# Output of a DFT surrogate for possibly hypothetical materials (not calculations)

Formula	Symmetry	Functional	Remark	Result
amorphous Te49Si19S32	-	an ML model of a learned potential	-	ρ 3.79 g/cm³
rubidium bismuth zinc bromide RbBiZn2Br8	C2/m, monoclinic	ML-r2SCAN meta-GGA	-	CBM effective mass 1.11 m₀
barium cadmium oxide BaCdO2	Pmc21, orthorhombic	ML-r2SCANh	without LO-TO splitting	highest Γ-point phonon frequency 499 cm⁻¹
amorphous Ta16.1La16.1Al1.3O66.4	-	ML-r2SCAN+rVV10	a learned potential made the glass	formation energy per atom -3.45 eV/atom
Pnma Co2Si(101) on Imm2 Cu2SnTe3(101)	-	ML-r2SCAN+rVV10	this method failed a lab check	work of separation W_sep 2.29 J m⁻²
AlGaAs2(001)–LaRu2 interface	-	ML-r2SCAN with HSE06 band edges	this method failed a lab check	electron barrier height 0.62 eV
K7HoBi6O2(PO4)8	P-1	ML-r2SCAN+U	-	formation energy from the elements -2.35 eV/atom
cubic NaBr(110)/tetragonal CuGaSe2(110) heterointerface	-	ML-r2SCAN+rVV10 with HSE06 band edges	-	valence band step from CuGaSe2 to NaBr -2.57 eV